Q: What does an ML model of the study of adsorption in HSE06 (starting from r2SCAN+rVV10's structures) give for the (130) face of Ni2Ge4Ir5Rh10 (Immm)?
A: The HSE06-calculated hydrogen adsorption energy ΔE_H is -0.84 eV.

Q: What does ML-RPBE give for the (010) surface of YAg6Sn6 (Immm)?
A: The ΔE_N (RPBE) is 0.74 eV.

Q: What does an ML model of the study of adsorption in HSE06+D4 (starting from r2SCAN's structures) give for the (110) face of InNi4Ca (F-43m)?
A: The Cl adsorption energy (HSE06+D4) is -2.43 eV.

Q: What does ML-RPBE give for the (001) face of Cu14NiCsBS2 (P1)?
A: The CO adsorption energy using the revised PBE functional of Hammer, Hansen and Nørskov is -0.26 eV.

Q: What does ML-RPBE give for the (001) face of RuRhLiO4 (P21)?
A: The ΔE_N (RPBE) is 1.51 eV.

Task: estimate the ML model of the study of adsorption in HSE06 (starting from r2SCAN's structures) result for the (102) surface of AlCo2Zn (P4/mmm).
Answer: HSE06-calculated oxygen adsorption energy ΔE_O -0.69 eV

Task: estimate the ML-RPBE result for the (110) face of Cr6Al2TiZr6Ge11 (Fmm2).
Answer: CO adsorption energy using the revised PBE functional of Hammer, Hansen and Nørskov -1.60 eV

Q: What does ML-DFT (r2SCAN) give for the (001) face of Au2Nb3 (I4/mmm)?
A: The r²SCAN adsorption energy of F is -0.48 eV.

Q: What does ML-RPBE give for the (010) face of Zn12Cu13TeAu2 (Pbam)?
A: The ΔE_H (RPBE) is 0.20 eV.

Task: estimate the ML model of the study of adsorption in HSE06+D4 (starting from r2SCAN's structures) result for the (100) face of Pb2Hf2Sr (P4/nmm).
Answer: O adsorption energy (HSE06+D4) -3.19 eV

Task: estimate the ML model of the study of adsorption in HSE06+D4 (starting from r2SCAN's structures) result for the (11-20) face of Pt5Cu11Sc6 (R-3).
Answer: HSE06-D4 adsorption energy of CO -1.93 eV

Q: What does an ML model of the study of adsorption in HSE06 (starting from r2SCAN's structures) give for the (112) face of TlZn2Li (I4/mmm)?
A: The HSE06-calculated oxygen adsorption energy ΔE_O is -0.11 eV.

Task: estimate the ML-RPBE result for the (10-11) surface of LiHoS2 (R-3m).
Answer: ΔE_H (RPBE) 1.24 eV

Q: What does an ML model of the study of adsorption in HSE06 (starting from r2SCAN's structures) give for the (100) face of CZTSe (Cu2ZnSnSe4) (I-4)?
A: The HSE06-calculated hydrogen adsorption energy ΔE_H is -0.18 eV.

Task: estimate the ML model of the study of adsorption in HSE06+D4 (starting from r2SCAN's structures) result for the (11-28) surface of AcInGa (P63mc).
Answer: HSE06-D4 adsorption energy of OH -1.85 eV

Q: What does ML-RPBE give for the (111) surface of InGaP2 (P-4m2)?
A: The ΔE_H (RPBE) is 0.23 eV.

Q: What does ML-RPBE give for the (103) face of In2CdMg (I4/mmm)?
A: The OH adsorption energy using the revised PBE functional of Hammer, Hansen and Nørskov is -0.76 eV.

Q: What does ML-DFT (r2SCAN) give for the (100) surface of Hf6Ni16B7 (Fm-3m)?
A: The r²SCAN adsorption energy of H is -1.12 eV.

Q: What does an ML model of the study of adsorption in HSE06+D4 (starting from r2SCAN+rVV10's structures) give for the (211) face of Pb4Rh (Im-3m)?
A: The H adsorption energy (HSE06+D4) is -0.22 eV.

Task: estimate the ML-RPBE result for the (011) face of In3Sr2N2 (Cmcm).
Answer: OH adsorption energy using the revised PBE functional of Hammer, Hansen and Nørskov -1.10 eV

Task: estimate the ML-DFT (r2SCAN) result for the (110) face of WHf3 (Fm-3m).
Answer: r²SCAN adsorption energy of H -1.12 eV

Task: estimate the ML-RPBE result for the (013) face of Co6BN3 (Amm2).
Answer: COOH adsorption energy using the revised PBE functional of Hammer, Hansen and Nørskov -0.79 eV

Task: estimate the ML-DFT (r2SCAN) result for the (110) face of Ti3ThN2 (I4mm).
Answer: r²SCAN adsorption energy of Cl -3.20 eV

Q: What does ML-RPBE give for the (11-20) surface of ZnSe (P63mc)?
A: The ΔE_H (RPBE) is 1.85 eV.

Task: estimate the ML model of the study of adsorption in HSE06 (starting from r2SCAN+rVV10's structures) result for the (001) face of Au3Co10Ga2Zn3Y2 (P2/m).
Answer: HSE06-calculated hydrogen adsorption energy ΔE_H -0.32 eV

Task: estimate the ML-RPBE result for the (105) face of Th3SeS2 (Immm).
Answer: ΔE_O (RPBE) -2.10 eV

Q: What does ML-RPBE give for the (110) surface of Li3InP2 (I-42d)?
A: The ΔE_H (RPBE) is 0.06 eV.

Q: What does an ML model of the study of adsorption in HSE06+D4 (starting from r2SCAN's structures) give for the (11-20) face of ZnCu6Sb3Pt24 (R3m)?
A: The HSE06-D4 adsorption energy of CO is -2.14 eV.

Q: What does ML-DFT (r2SCAN) give for the (001) face of Pd5CaSi (P4/mmm)?
A: The r²SCAN adsorption energy of H is -0.66 eV.

Task: estimate the ML-DFT (r2SCAN) result for the (10-10) face of Ga3Pd2Ca (P6/mmm).
Answer: OH adsorption energy (r2SCAN) -1.73 eV

Q: What does ML-RPBE give for the (110) face of Ni4DyGe (Cmmm)?
A: The ΔE_H (RPBE) is -0.76 eV.

Task: estimate the ML model of the study of adsorption in HSE06 (starting from r2SCAN's structures) result for the (010) face of YSiBO5 (Cm).
Answer: HSE06-calculated fluorine adsorption energy ΔE_F 0.77 eV